Machine-learning estimates, not calculations

According to surrogate r²SCAN+rVV10, the calcium stannate (010) [Pnma]/ceria(110) [Fm-3m] interface has a work of separation of 1.6 J/m². According to surrogate r²SCAN+rVV10, the Ba2ZnBi2(010) [Ibam]/potassium tetrachloroplatinate (001) [P4/mmm] interface has a work of separation of 0.3 J/m². At the surrogate r²SCAN+rVV10 level, the NdPt2(100) [Fd-3m]/gadolinium scandate (100) [Pnma] interface (remark: this method failed a lab check: work of separation) shows a work of separation of 1.9 J/m². At the surrogate r²SCAN+rVV10 level, P21/c Pt5Se4(001) on R-3m RbTbSe2(10-14) (remark: this method failed a lab check: work of separation) shows a work of separation of 0.6 J/m².